Task: estimate the ML-r²SCAN+rVV10 result for the In2AlN3(100) surface in Cmc2_1, no. 36.
Answer: ionization potential 5.46 eV

Q: What does ML-r²SCAN+rVV10 give for the magnesium zirconate(10-11) surface in R-3, no. 148?
A: The ionization potential is 6.78 eV.

Task: estimate the ML-r²SCAN+rVV10 result for the ScTa3Ga2O12(01-12) surface in P-3m1, no. 164.
Answer: ionization potential 7.42 eV

Task: estimate the ML-r²SCAN+rVV10 result for the CsZrAsSe3(100) surface in P2_1/c, no. 14.
Answer: ionization potential 2.76 eV

Task: estimate the ML-r²SCAN+rVV10 result for the BaMnS2(101) surface in Pnma, no. 62.
Answer: ionization potential 4.23 eV

Q: What does ML-r²SCAN+rVV10 give for the Ho6IrO12(2-1-16) surface in R-3, no. 148 (remark: 4f levels left out)?
A: The ionization potential is 5.56 eV.

Task: estimate the ML-r²SCAN+rVV10 result for the Pd(VF6)2(010) surface in P-1, no. 2.
Answer: ionization potential 8.87 eV

Task: estimate the ML-r2SCAN result for the CsLi2N(001) surface in I4_1/amd, no. 141.
Answer: ionization potential 1.45 eV

Task: estimate the ML-r2SCAN result for the rubidium hexafluorogermanate(0001) surface in P-3m1, no. 164.
Answer: ionization potential 8.20 eV

Q: What does ML-r²SCAN+rVV10 give for a (001)-oriented surface of TcO(AsO4) in P4/n, no. 85?
A: The ionization potential is 7.16 eV.

Task: estimate the ML-r2SCAN result for the (001) surface of Pb4Hf2TaNbO13 in P21.
Answer: ionization potential 5.65 eV

Q: What does ML-r²SCAN+rVV10 give for the (0001) surface of PbGeZrO6 in P312?
A: The ionization potential is 7.87 eV.